formula & symmetry & system & theory & remark & result \\
\hline
CaZnO$_{2}$ & Pmn2$_{1}$ & - & ML-DFT-r2SCAN & without LO-TO splitting & ω$_{max}$(Γ) 563 cm^-1 \\
ordered Bi$_{2}$Se$_{2.5}$S$_{0.5}$ & Cm & - & ML-r2SCAN+rVV10 & - & static dielectric constant κ 68 \\
CsRbLiP$_{7}$ & Pbca & - & ML-DFT-HSE06 & - & estimated band-gap energy 2.87 eV \\
CeI2Br & Cmc21 & (010) surface & ML-r2SCAN+rVV10 & - & ionization potential 5.87 eV \\
TiMn$_{3}$CuNi$_{3}$ & R3m & - & ML-DFT-r2SCAN & - & modulus of elasticity in shear 61 GPa \\
La2CuFeO6 & C2/m & - & ML-r2SCAN+U and HSE06 & - & static dielectric constant κ 27.9 \\
amorphous Si69Fe24P7 oxide & - & - & ML-r2SCAN+rVV10 & a learned potential made the glass & gravimetric density 2.64 g/cm³ \\
largely disordered Mn in contact with a-ZrO$_{2}$, with 7 interfacial O atoms per nm² & - & - & ML-DFT-r2SCAN & a learned potential made the glass; this method failed a lab check & effective gate work function φ$_{m}$,eff 4.59 eV \\